Estimates for ideal, clean interfaces

At the surrogate r2SCAN+rVV10 level, B6As(0001) on a BaI2(001) substrate shows a work of interfacial separation of 0.7 J/m^2.
According to surrogate r2SCAN+rVV10, YCuO2(11-22) on an InN(11-20) substrate has a work of interfacial separation of 2 J/m^2.
According to surrogate r2SCAN+rVV10, cubic CdSe(100) on a NbRuSb(100) substrate has a work of interfacial separation of 1.7 J/m^2.
At the surrogate r2SCAN+rVV10 level, P4/mmm FePt(001) on Pm-3m HoTl(100) shows a work of interfacial separation of 4.1 J/m^2.
According to surrogate r2SCAN+rVV10, Ho2O2Se(01-11) on a GaP(110) substrate has a work of interfacial separation of 0.7 J/m^2.
According to surrogate r2SCAN+rVV10, Fd-3m Ge(110) on I4/mmm Ba2ZrO4(001) has a work of interfacial separation of 0.6 J/m^2.
According to surrogate r2SCAN+rVV10, TbHg(100) on a Sc3InN(110) substrate has a work of interfacial separation of 2.5 J/m^2.
At the surrogate r2SCAN+rVV10 level, ZrGe(110) on an YPt3(100) substrate shows a work of interfacial separation of 3.8 J/m^2.